A fitted model's guesses:

compound & symmetry & method & widest phonon gap [cm-1] \\
\hline
HgAl2S4 & Cccm & ML-r²SCAN+rVV10 & 27 \\
triclinic Cs$_{2}$K$_{6}$Sn$_{3}$PbO$_{12}$ & P1 & ML-r2SCAN meta-GGA & 94 \\
tetragonal AgCuNd$_{2}$Te$_{4}$ & I-42m & ML-r²SCAN+rVV10 & 3 \\
Ca2ScGe3Te12 & P3m1 & ML-r2SCAN meta-GGA & 15 \\
monoclinic CuWSe$_{3}$O$_{11}$ & P2$_{1}$/c & ML-r2SCAN meta-GGA & 84 \\
SrRe & Pnma & ML-r2SCAN meta-GGA & 72 \\
trigonal Ba$_{2}$Ti$_{6}$CdSn$_{2}$O$_{19}$ & P-3 & ML-r²SCAN+U & 10 \\
orthorhombic HfSn$_{7}$S$_{2}$O$_{14}$ & Immm & ML-r2SCAN meta-GGA & 30 \\
orthorhombic Sm$_{3}$SbO$_{7}$ & Cmcm & ML-r2SCAN meta-GGA & 8 \\
orthorhombic TaMnNbCrIn$_{8}$O$_{2}$ & Amm2 & ML-r²SCAN+rVV10 & 94 \\
tetragonal Ba$_{24}$Mn$_{7}$AlO$_{40}$ & I-4m2 & ML-r²SCAN+U & 100 \\
TlCl3 & R-3 & ML-r²SCAN+rVV10 & 36 \\
orthorhombic Si$_{4}$Te$_{3}$S$_{2}$O$_{21}$ & Pnnm & ML-r2SCAN meta-GGA & 111 \\
orthorhombic Sr$_{3}$Te$_{2}$Se & Immm & ML-r²SCAN+rVV10 & 0 \\
triclinic PdNF & P-1 & ML-r²SCAN+rVV10 & 1562 \\
orthorhombic Cs$_{3}$FeH$_{6}$ & Pna2$_{1}$ & ML-r²SCAN+U & 584 \\